Estimates for ideal, clean interfaces

With ML-estimated r2SCAN+rVV10, we obtain for a film of tetragonal SrGa4 (112) on γ-Ni (110) a work of separation of 3.2 J/m². With ML-estimated r2SCAN+rVV10, we obtain for P-3m1 Zr5Te6(10-11) on Pm-3m NiAl(110) a work of separation of 1 J/m². With ML-estimated r2SCAN+rVV10, we obtain for a film of cubic LaMg (100) on tetragonal BaTe3 (001) (remark: this method failed a lab check: work of separation) a work of separation of 2.5 J/m². Calculations on a film of hexagonal YB2 (10-11) on rhombohedral NaTmS2 (0001) with ML-estimated r2SCAN+rVV10 (remark: this method failed a lab check: work of separation) yield a work of separation of 0.9 J/m². Calculations on a film of hexagonal Hf (10-11) on rhombohedral TlBiS2 (01-12) with ML-estimated r2SCAN+rVV10 (remark: this method failed a lab check: work of separation) yield a work of separation of 2.5 J/m². Calculations on a film of orthorhombic YCrO3 (110) on monoclinic InTaO4 (010) with ML-estimated r2SCAN+rVV10 yield a work of separation of 1.7 J/m². Calculations on a film of rhombohedral Ni3S2 (10-11) on rhombohedral AgInO2 (01-12) with ML-estimated r2SCAN+rVV10 (remark: this method failed a lab check: work of separation) yield a work of separation of 1 J/m². With ML-estimated r2SCAN+rVV10, we obtain for Cmm2 V2MoO8(010) on P42/nmc ZrO2(100) a work of separation of 1.4 J/m². Calculations on a film of tetragonal Pd4Se (100) on cubic ZrB12 (110) with ML-estimated r2SCAN+rVV10 yield a work of separation of 3.9 J/m². With ML-estimated r2SCAN+rVV10, we obtain for a film of orthorhombic Ag3Sn (100) on B2 TbZn (110) a work of separation of 2 J/m². Calculations on a film of L-Mg2NF (100) on orthorhombic GeF2 (100) with ML-estimated r2SCAN+rVV10 yield a work of separation of 1.3 J/m². With ML-estimated r2SCAN+rVV10, we obtain for a film of face-centered cubic Th (100) on orthorhombic V6Si5 (010) a work of separation of 3.1 J/m². Calculations on P-43m Cu3VSe4(100) on F-43m GaAs(100) with ML-estimated r2SCAN+rVV10 yield a work of separation of 1 J/m². Calculations on Rh (001) bonded to YVO4 (110) with ML-estimated r2SCAN+rVV10 (remark: this method failed a lab check: a work of adhesion's change between two substrates) yield a work of separation of 1.3 J/m². Calculations on Fm-3m HfB12(111) on Fd-3m LaRu2(111) with ML-estimated r2SCAN+rVV10 yield a work of separation of 4.6 J/m². Calculations on Al (111) bonded to YTaO4 (010) with ML-estimated r2SCAN+rVV10 (remark: this method failed a lab check: a work of adhesion's change between two substrates) yield a work of separation of 0.8 J/m².